Estimated by a model fitted to DFT

Calculations on the Ca_Zr-Hf_Zr pair in Hf0.5Zr0.5O2 in hafnia's polar orthorhombic form, with Hf and Zr in alternate (001) planes with ML-predicted HSE06 yield an energy gain upon Ca_Zr(0) + Hf_Zr(0) → Ca_Zr–Hf_Zr(0) of 0.11 eV.

Calculations on Na at a Sc site paired with an O vacancy in bixbyite Sc2O3 with ML-HSE06 yield a binding energy (positive if they attract) (Na_Sc(-2) + v_O(+2) → Na_Sc–v_O(0)) of 1.64 eV.

With ML-estimated HSE06, we obtain for the Si_O-Ni_i pair in polar orthorhombic HfO2 a binding energy in the neutral charge state of 1.59 eV.

Calculations on Si on the B sublattice as a nearest neighbour of the Sb-on-B substitution in h-BN with estimated HSE06 yield a binding energy (positive if they attract) (Sb_B(0) + Si_B(-1) → Sb_B–Si_B(-1)) of 1.14 eV.

With estimated HSE06, we obtain for the Mo_C-V_Si complex in 3C-SiC a stabilization energy of the pair in Mo_C(+2) + v_Si(-1) → Mo_C–v_Si(+1) of 5.03 eV.

Calculations on a Zn atom occupying a La site next to interstitial Ni in hexagonal La2O3 with ML-predicted HSE06 yield a pair binding energy (Zn_La(0) + Ni_i(+2) → Zn_La–Ni_i(+2)) of 1.39 eV.

Calculations on a nearest-neighbor pair of interstitial Mn and Sb in place of one Sn atom in rutile SnO2 with ML-estimated HSE06 yield a charge-conserving binding energy for Sb_Sn(+1) + Mn_i(+4) → Sb_Sn–Mn_i(+5) of -1.43 eV.

With ML-estimated HSE06, we obtain for Mg on W's site next to interstitial Be in bulk 2H-WS2 a pair binding energy at total charge -1 of 2.64 eV.

With ML-HSE06, we obtain for the first-neighbour pair formed by substitutional P on the Ge site and Te occupying one O site in alpha-quartz GeO2 an equilibrium binding energy at the host's own trapped hole's level of -1.14 eV.

With ML-HSE06, we obtain for a single Sn atom replacing Al and a single Al vacancy on neighbouring sites in wurtzite AlN in P63mc a binding energy at E_F = the valence band's top of -0.43 eV.

With ML-predicted HSE06, we obtain for F at a site normally held by S paired with Al at a site normally held by Mo at nearest-neighbour distance in bulk 2H-MoS2 a binding energy when E_F lies at mid-gap of 1.71 eV.

With ML-predicted HSE06, we obtain for Sc substituting for Ga adjacent to Sc substituting for Ga in crystalline InGaZnO4, with Ga and Zn ordered in rows a binding energy of the complex formed via Sc_Ga(0) + Sc_Ga(0) → Sc_Ga–Sc_Ga(0) of 0.05 eV.

Calculations on Be at a Ga site next to substitutional Nb on the Ga sublattice in beta-Ga2O3 in C2/m with ML-estimated HSE06 yield a neutral binding energy of 3.01 eV.

With surrogate HSE06, we obtain for Lu substituting for Ga beside Be replacing a Ga atom in wurtzite GaN a neutral-state association energy of 0.31 eV.

With surrogate HSE06, we obtain for the Ag_Si-Sb_Si complex in zinc-blende SiGe in F-43m (an ordered alloy) a binding energy with pair and constituents neutral of 0.95 eV.

Calculations on the first-neighbour pair formed by the Mg-on-Ga substitution and the Cr interstitial in zinc-blende GaAs in F-43m with surrogate HSE06 yield a binding energy in the neutral charge state of 1.55 eV.